Provenance: each value below was estimated by a machine-learned model emulating the named method, and none was calculated or measured. Some random noise has been added.

In the case of interstitial Zn held at the N3V complex in silicon, the trap binding energy (last interstitial only, all species neutral, positive if trapped) from ML-estimated HSE06 is about 3.0 eV.
For a system consisting of a single Y atom replacing Si directly beside the N_i defect in SiGe (F-43m) (remark: all defects neutral), the ML-estimated HSE06 pairwise binding energy is 1.65 eV.
Using ML-estimated HSE06, we find that the neutral-pair binding energy (positive when the pair is more stable than its separate neutral parts) for N on the Ge sublattice with a single Au interstitial as its nearest neighbour in Ge is 2.0 eV.
Note on a single S3InV defect in silicon: full dissociation energy (cost of separating the cluster into a vacancy and individual dopants, all neutral) with ML-estimated HSE06 is 9.2 eV.
Using ML-estimated HSE06, we find that the binding energy of the added interstitial for the Zr interstitial trapped by a cluster of two Te substituted next to a vacancy in silicon (remark: all defects neutral) is about 2.11 eV.
In the ML-estimated HSE06 description of the Cl interstitial next to a single Na interstitial in silicon, the binding energy (separated minus paired, all defects neutral) is 1.2 eV.
Here the defect-pair binding energy (all species neutral, positive for attraction) for a substitutional Y atom directly beside Bi on a host lattice site in silicon is given by ML-estimated HSE06 as 2.43 eV.
Checked the ML-estimated HSE06 pair binding strength (energy by which the neutral pair lies below its separate neutral constituents) for As occupying one Ge site and the Hf_Ge substitutional defect in adjacent positions in the SiGe, ordered as zinc blende (the real alloy is random) lattice and got 0.69 eV.
ML-estimated HSE06 pair binding energy (neutral charge states, negative if unbound) for the nearest-neighbour pair of a single B interstitial and a substitutional Pd atom in Ge (Fd-3m): 2.79 eV.
For substitutional Ba on the Si site and Sr on a host lattice site side by side in silicon (remark: all defects neutral), the ML-estimated HSE06 defect-defect binding energy is 2.23 eV.
[ML-estimated HSE06] The neutral-state binding energy for substitutional Cd on the Ge site in the first coordination shell of In at a site normally held by Si in SiGe (F-43m) is about 0.6 eV.
ML-estimated HSE06 puts the trapping energy (energy released when the neutral cluster binds one more neutral interstitial) for a cluster of three As substituted next to a vacancy in Si (Fd-3m) after capturing the Sc interstitial at 2.7 eV.
The value we adopt for the ML-estimated HSE06 neutral-state binding energy of the Ag_Si substitutional defect adjacent to interstitial Al in SiGe, ordered as zinc blende (the real alloy is random) is about 3.1 eV.
Method: ML-estimated HSE06; property: interstitial detachment energy (cost of moving the added interstitial far from the cluster, all species neutral); structure: germanium containing the Zr interstitial attached to a vacancy with four As on neighbouring lattice sites; value: about 1.89 eV.
